According to ML-r²SCAN, crystalline W3HfN4 on amorphous ZrO2 (remark: a learned potential made the glass; this method failed a lab check) has an eWF of 4.3 eV.
According to ML-r²SCAN, largely disordered Tl3Ir on amorphous ZrO2 with 4.5 O/nm² between them (remark: a learned potential made the glass; this method failed a lab check) has an eWF of 4.8 eV.
At the ML-r²SCAN level, the Al<sub>2</sub>O<sub>3</sub>/crystalline Ru<sub>3</sub>Ir interface (remark: a learned potential made the glass; this method failed a lab check) shows an eWF of 5.0 eV.
According to ML-r²SCAN, the HfO<sub>2</sub>/Ru<sub>3</sub>Ga interface (remark: a learned potential made the glass; this method failed a lab check) has an eWF of 4.3 eV.